Estimated by a model fitted to DFT

crystal; space group; case; method; remark; result
zinc-blende ZnSe; -; indium-vacancy pair (In(Zn)–V(Zn)); ML-estimated HSE06; shallow levels aren't counted; (0/+) defect level above the top of the valence band 0.34 eV
HfZrO4; Pc; Te on O's site next to interstitial H, an ordered alloy; ML-predicted HSE06; shallow levels aren't counted; (3+/5+) defect level above the top of the valence band 1.15 eV
α-quartz SiO2; P3221; vacancy of Si next to interstitial Na; ML-estimated HSE06; shallow levels aren't counted; (-/0) defect level above the top of the valence band 2.73 eV
wurtzite BeO; P63mc; Zn on Be's site next to Zr on Be's site; surrogate HSE06; shallow levels aren't counted; (2-/0) defect level above the top of the valence band 7.94 eV
3C-SiC; F-43m; Ge on Si's site next to interstitial Cr; surrogate HSE06; shallow levels aren't counted; (+/2+) defect level above the top of the valence band 1 eV
theta-Al2O3; C2/m; F on O's site next to Sc on Al's site; ML-HSE06; shallow levels aren't counted; (-/+) defect level above the top of the valence band 5.7 eV
β-Si3N4; P63/m; carbon-tin pair (C(Si)–Sn(Si)); ML-estimated HSE06; shallow levels aren't counted; (0/+) defect level above the top of the valence band 0.6 eV
C; Fd-3m; As on C's site next to interstitial vanadium (V, which isn't a vacancy); ML-HSE06; shallow levels aren't counted; (-/0) defect level above the top of the valence band 5.17 eV